{"formula": "Y11Mg9Ga4", "sg": "Cmmm", "xc": "ML-r2SCAN", "shear elastic modulus [GPa]": 30.2}
{"formula": "C₂H₄ONF", "sg": "P1̄", "xc": "ML-r²SCAN+rVV10", "conduction-band effective mass [m₀]": 3.8}
{"formula": "La₃BPt₂Rh₃", "sg": "P4/mmm", "case": "neutral V_La, in the lanthanum-rich limit", "xc": "ML-r2SCAN", "E_form [eV]": 2.86}
{"formula": "Mg₁₈Sc₆PtRh₂", "sg": "P6̄2m", "xc": "ML-r2SCAN", "shear elastic modulus [GPa]": 22.9}
{"formula": "Ti2NbSi2", "sg": "P4/mbm", "case": "(221) surface", "xc": "ML-r2SCAN", "vacuum work function [eV]": 4.20}
{"formula": "P63/mmc LiO(10-12) on Pm-3m BaSnO3(110), fit 2", "xc": "ML-r²SCAN+rVV10 with HSE06 band edges", "band offset VBM(film) − VBM(substrate) [eV]": 0.78}
{"formula": "single-layer MoTe₂/La₀.₆Hf₀.₄O₁.₇ interface", "xc": "ML-r²SCAN with hybrid band edges", "remark": "a learned potential made the glass; this method failed a lab check", "ΔEc (insulator relative to the semiconductor) [eV]": 2.94}
{"formula": "Sc₂In₃Ag₅Se₁₀(110) surface", "sg": "I4̄2d", "xc": "ML-r²SCAN+rVV10", "ionization potential [eV]": 5.98}
{"formula": "LuNi2Cd", "sg": "Fm-3m", "xc": "ML-r2SCAN", "plasma energy ħω_p [eV]": 5.67}
{"formula": "CrGa₄Ge", "sg": "Pnnm", "xc": "ML-r2SCAN", "remark": "without LO-TO splitting", "top zone-centre optical mode [cm-1]": 306}
{"formula": "C4H6HgN8", "sg": "I41/a", "case": "(100) surface, from the bulk band edges", "xc": "ML-HSE06", "ionization potential [eV]": 7.70}
{"formula": "Be₃ZnSi₄Ag₄Hg₄S₁₆", "sg": "P1", "case": "temperature: 300", "xc": "ML-r2SCAN", "isotopically pure average lattice thermal conductivity at 300 K (r2SCAN, BTE) [W/(m·K)]": 0.63}
{"formula": "amorphous Al45Zn42As13 oxide", "xc": "ML-r²SCAN+rVV10", "remark": "a learned potential made the glass", "ρ [g/cm³]": 4.23}
{"formula": "YSiO₂N(100) surface", "sg": "Pna2₁", "xc": "ML-r2SCAN", "γ_surf [J/m^2]": 1.50}
{"formula": "K₂NbI₅Br", "sg": "I4mm", "xc": "ML-r²SCAN+rVV10", "hole mass [m₀]": 5.6}
{"formula": "ThZr₃Fe₂B₂₆", "sg": "Cmmm", "xc": "ML-HSE06", "estimated band gap Eg [eV]": 0.00}